Rough figures, taken from calculations and perturbed at random.

Note that the approximate DFT-HSE06 transition level above valence band (+1/0) for a Si_i-P_Si pair in diamond cubic silicon (Fd-3m, no. 227) (remark: P_Si–Si_i(+1) has rearranged away from the named sites; P_Si–Si_i(0) has rearranged away from the named sites) is 0.3 eV.
Property: transition level above valence band (+2/+1); system: a N_O-C_O pair in monoclinic hafnium oxide (P21/c, no. 14) (remark: a level of C_O–N_O may be missing); approximate DFT-r2SCAN value: 2.72 eV.
As for a Mo_In-Hf_In pair in bixbyite indium oxide, the transition level above valence band (+3/+2) with approximate DFT-HSE06 comes out at 1.9 eV.
Method: approximate DFT-HSE06; property: binding energy (positive if they attract) (Fermi level at mid-gap); structure: a V_Mo-W_Mo pair in 2H-molybdenum disulfide (P63/mmc, no. 194); value: about -0.34 eV.
The approximate DFT-r2SCAN transition level above valence band (+3/+1) for a F_i-C_O pair in monoclinic hafnium oxide (P21/c, no. 14) (remark: C_O–F_i(+3) can rearrange into a lower defect; C_O–F_i(+1) can rearrange into a lower defect; C_O–F_i can rearrange into a lower defect) is about 1.82 eV.
The approximate DFT-r2SCAN value of the vacancy formation energy for diffusion of the Ag_Ir-V_Ir complex in fcc iridium is 1.4 eV.
The approximate DFT-r2SCAN data give the partition energy (inside In0.5Al0.5As less inside InP) for interfacial Sb occupying As or P lattice sites in the In0.5Al0.5As/InP(001) heterostructure (areal density 1.43 × 10¹⁴ cm⁻²) as -0.08 eV.
In the case of the Ti3Co/SiO2 interface (remark: a learned potential made the glass), the unrelaxed work of separation from approximate DFT-r2SCAN is about 3.11 J/m².
With the approximate DFT-r2SCAN functional, the segregation energy at the deepest site for Ru in Ni at 750 K works out to about -0.26 eV.
The entry for a H_i-Na_Ca pair in cubic calcium fluoride records the approximate PBE0 transition level above valence band (+1/0) as 1.43 eV.
Entry for interstitial H at the GaAs/Ge(001) interface (areal density 1.55 × 10¹⁴ cm⁻²) (remark: another sort of site lies lower): approximate DFT-r2SCAN segregation energy (from the interior of Ge) = about -0.19 eV.
With exchange and correlation described by approximate DFT-HSE06, the binding energy (positive if they attract) (between neutral defects) for P on Si's site next to interstitial N in 4H-SiC (P63mc) (remark: N_i can rearrange into a lower defect) is about 2.3 eV.
The entry for Ge diffusing interstitially in ordered ferroelectric Hf0.5Zr0.5O2 (charge state +4) records the approximate DFT-r2SCAN upper bound on the migration barrier (in all three dimensions) as about 3.75 eV.
Question: For Zr on Hf's site next to interstitial H in HfO2 (Pca21), what is the transition level above valence band (+1/-1) in approximate DFT-r2SCAN? Answer: 3.05 eV.
The table lists the approximate r²SCAN (Ansatz, relaxing) segregation energy per defect for a Σ3(111) grain boundary in W with its roomy atom taken out and its tight atom taken out as about -3.79 eV.
